# Learned estimates of DFT results

With ML-r²SCAN+rVV10, we obtain for Nb₂NiSe₆ [No. 164] a log moment slope with log volume of 0.96.

With ML-r2SCAN, we obtain for Nb₄Ru₅Sn [No. 123] a log moment slope with log volume of 5.03.

Calculations on CoTi₈ [No. 139] with ML-r2SCAN yield a log moment slope with log volume of 4.04.

With ML-r²SCAN+U, we obtain for Ni(AlF₄)F [No. 15] a log moment slope with log volume of -0.01.

Calculations on YMnAg [No. 62] with ML-r2SCAN yield a log moment slope with log volume of 0.38.

Calculations on Ca₉V₁₀O₂₄ [No. 2] with ML-r²SCAN+U yield a log moment slope with log volume of 0.25.

Calculations on NiWAsO₆ [No. 107] with ML-r²SCAN+U yield a log moment slope with log volume of 0.23.

Calculations on YMgAl3Ga4Co6 [Cmcm] with ML-r2SCAN yield a log moment slope with log volume of 3.13.

With ML-r2SCAN, we obtain for GaSn3Cu4 [I4/mmm] a log moment slope with log volume of 1.81.

With ML-r2SCAN, we obtain for Fe₆Re₂Ag₃Pd₁₂Pt [No. 5] a log moment slope with log volume of 0.39.

With ML-r2SCAN, we obtain for Ta₂CaMn [No. 225] a log moment slope with log volume of 1.29.

Calculations on MnRh₆Al₅ [No. 65] with ML-r2SCAN yield a log moment slope with log volume of 0.34.

With ML-r²SCAN+U, we obtain for CoIn₃(SbO₄)₄ [No. 6] a log moment slope with log volume of 0.11.

Calculations on Zr₃Mn₃Be₂₄Ag₂ [No. 123] with ML-r2SCAN yield a log moment slope with log volume of 1.57.

Calculations on V5Ir3 [P63/mcm] with ML-r2SCAN yield a log moment slope with log volume of 7.59.